Output of a DFT surrogate for known or invented materials (not first-principles results).

Task: estimate the ML-r2SCAN result for rhombohedral BiNb₆Te₈ in R-3.
Answer: density of states at the Fermi level 0.451 per eV per atom

Q: What does ML-r2SCAN give for Y3Pd2In4 in C2/m?
A: The density of states at the Fermi level is 0.384 per eV per atom.

Task: estimate the ML-r2SCAN result for cubic Ag₃HfTe₄ in P-43m.
Answer: density of states at the Fermi level 0.93 per eV per atom

Task: estimate the ML-r2SCAN result for Ti2MnSn in I4/mmm.
Answer: density of states at the Fermi level 0.681 per eV per atom

Task: estimate the ML-r2SCAN result for hexagonal LaCu₃ in P6₃/mmc.
Answer: density of states at the Fermi level 0.561 per eV per atom

Q: What does ML-r2SCAN give for CaNb15N16 in P-1?
A: The density of states at the Fermi level is 0.276 per eV per atom.

Q: What does ML-r2SCAN give for tetragonal Si₂Co₂Pd in P4/mbm?
A: The density of states at the Fermi level is 0.419 per eV per atom.

Task: estimate the ML-r2SCAN result for tetragonal Ba₂SiAl in P4/mmm.
Answer: density of states at the Fermi level 0.433 per eV per atom